Estimates for ideal, clean interfaces

surrogate r2SCAN+rVV10 predicts that orthorhombic ZrGe (010)/rhombohedral CaCN2 (01-12) (remark: this method failed a lab check: work of separation) has a W_sep of 1.4 J m⁻².
surrogate r2SCAN+rVV10 gives tetragonal SrNb4O6 (001)/orthorhombic Li3PO4 (101) (remark: this method failed a lab check: work of separation) a W_sep of 1.22 J m⁻².
surrogate r2SCAN+rVV10 predicts that Mg (0001) bonded to LiAlO2 (100) (γ-LiAlO2 structure) (remark: this method failed a lab check: a work of adhesion's change between two substrates) has a W_sep of 0.31 J m⁻².
surrogate r2SCAN+rVV10 gives rhombohedral InF3 (10-11)/tetragonal Ba2ZrS4 (001) a W_sep of 1.33 J m⁻².
surrogate r2SCAN+rVV10 predicts that hexagonal MnSb (10-10)/trigonal CaMg2Sb2 (0001) (remark: this method failed a lab check: work of separation) has a W_sep of 0.59 J m⁻².
surrogate r2SCAN+rVV10 predicts that La(001) on InTaO4(010) (wolframite structure) (remark: this method failed a lab check: a work of adhesion's change between two substrates) has a W_sep of 2.79 J m⁻².
surrogate r2SCAN+rVV10 gives orthorhombic PtGe2 (010)/trigonal CaMg2As2 (10-11) (remark: this method failed a lab check: work of separation) a W_sep of 0.91 J m⁻².
surrogate r2SCAN+rVV10 gives P-6m2 MoP(0001) on Pm-3n V3Sb(111) a W_sep of 4.9 J m⁻².